| Formula | Symmetry | Case | Functional | Remark | Result |
|---|---|---|---|---|---|
| RbPaOCl4 | Cc | - | ML-r²SCAN+rVV10 | - | hole effective mass 4.4 m_0 |
| Ti3ON(21-34) surface | R-3, No. 148 | - | ML-r2SCAN | - | surface energy 2.17 J m⁻² |
| MgMnTe2 | R3m, No. 160 | In substitutional on Mg (In_{Mg}), at the allowed chemical potentials that minimize its formation energy | ML-r²SCAN+rVV10 with HSE06 band edges | further charges may be stable | formation energy with the Fermi level at midgap 0.69 eV |
| cubic BaF2(111) on top of orthorhombic InGaN2(010) [wurtzite (10-10)] | - | - | ML-r²SCAN+rVV10 with HSE06 band edges | - | valence band step from the substrate to the film -4.42 eV |
| TiNbN2(1 0 2) surface | Pmmn, No. 59 | - | ML-r2SCAN | - | work function Φ 3.15 eV |
| MgZrO3(1 0 0) surface | Pnma, No. 62 | from the bulk band edges | ML-HSE06 | - | E_vac − E_VBM 7.82 eV |
| β-AlIn0.5Ga0.5O3/β-Al1.5Ga0.5O3 heterostructure, coherently strained to (001)-oriented β-Al0.5In0.5GaO3 | - | - | an ML model of a dielectric-dependent hybrid with spin–orbit coupling | this method failed a lab check | conduction band step from the first layer to the second layer 0.94 eV |
| amorphous SiO2/HfO2 with an oxide layer of 50% Ho and 50% Zr | - | - | ML-r2SCAN | a learned potential made the glass; this method failed a lab check; the HfO2 is largely crystalline | ΔVT -0.209 V |
| C14H16N2O5S(0 1 0) surface | P-1, No. 2 | from the bulk band edges | ML-r2SCAN | - | E_vac − E_VBM 5.50 eV |
| Sr7Zr7ScF45 | Imm2, No. 44 | - | ML-HSE06 | - | ion-clamped dielectric constant 2.28 |
| Ta4OsGa3 | I4/mcm, No. 140 | - | ML-r2SCAN | - | estimated E_gap 0.00 eV |
| Mg2TiH6 | P-3m1 | - | ML-r2SCAN | - | formation energy -0.30 eV atom⁻¹ |
| Zn2Cu3AgSn2S8(0 1 0) surface | P1, No. 1 | from the bulk band edges | ML-HSE06 | - | E_vac − E_VBM 5.93 eV |
| amorphous Y0.52Si0.36La0.12O0.966N0.476 | - | - | ML-r2SCAN | a learned potential made the glass | estimated E_gap (incl. tail states) 3.18 eV |
| amorphous Si33C67 (at.%, ρ = 2.772 g/cm³) | - | - | ML-r²SCAN+rVV10 | a learned potential made the glass | modulus of elasticity 277 GPa |
| amorphous Sn0.65Ta0.35O1.133N0.695 | - | - | ML-r²SCAN+rVV10 | a learned potential made the glass | density 7.47 g cm⁻³ |
| marcasite-type OsTe2(0 1 0) surface | - | - | ML-r2SCAN | - | r²SCAN ΔE_ads(O) 1.20 eV |
| La3InO6 | Cmc21 | interstitial H | an ML model of the study of a defect (r²SCAN, against HSE06's band edges) | further charges may be stable | mid-gap defect formation energy in the most favourable chemical-potential limit 0.16 eV |
| β-Al1.25In0.5Ga0.25O3/β-Al0.75In0.5Ga0.75O3 on β-Ga2O3(001) | - | - | an ML model of a dielectric-dependent hybrid with spin–orbit coupling | this method failed a lab check | conduction band step from the first layer to the second layer -0.39 eV |
| MgSnSe3 | Fddd, No. 70 | neutral Se-site vacancy (V_{Se}), selenium chemical potential at its upper limit | ML-r²SCAN+rVV10 | - | E_f 1.49 eV |
| Al | Fm-3m | dilute Ge solute | ML-r2SCAN | - | solution energy relative to the elemental solute 0.68 eV |
| Pd2Au | Cmcm | - | ML-r2SCAN | - | compression modulus 172 GPa |
| Sc24Co3Pt8Rh | Immm | - | ML-r2SCAN | - | plasma energy ħω_p 1.45 eV |
| As | I41/amd, No. 141 | - | ML-PBEsol | - | compression modulus 78 GPa |